{"formula": "NaCa3Be3(BiO3)3F4", "sg": "R3m", "case": "at 300 K", "xc": "ML-DFT-r2SCAN", "phononic part of the thermal conductivity [W/mK]": 2.07}
{"formula": "TiN(001) on Al2SiO5(001) (andalusite structure)", "xc": "ML-r2SCAN+rVV10", "remark": "this method failed a lab check", "contact angle (CA) [degrees]": 111}
{"formula": "B3AmO6", "sg": "R-3", "case": "at 300 K", "xc": "ML-DFT-r2SCAN", "lattice thermal conductivity κL for 100 nm grains [W/mK]": 2.61}
{"formula": "SrIn5O7F3", "sg": "Cmc21", "xc": "ML-DFT-r2SCAN", "absolute value of the hydrostatic piezoelectric charge coefficient [pC/N]": 2.41}
{"formula": "Cu3AsTe4", "sg": "P-43m", "xc": "ML-r2SCAN+rVV10", "volumetric mass density [g cm⁻³]": 6.29}
{"formula": "ZrSi(210) [Pnma] covered by hexagonal Zr(10-10)", "xc": "ML-r2SCAN+rVV10", "ΔΦ (Zr relative to ZrSi) [eV]": -0.37}
{"formula": "BaSr2Hg2Cl10", "sg": "I4/mmm", "xc": "ML-r2SCAN+rVV10", "density-of-states mass of conduction electrons [m₀]": 0.52}
{"formula": "CsLiRuF6", "sg": "Cc", "case": "at 300 K", "xc": "ML-DFT-r2SCAN", "percentage contribution of four-phonon processes to the scattering of heat-carrying phonons": 19.3}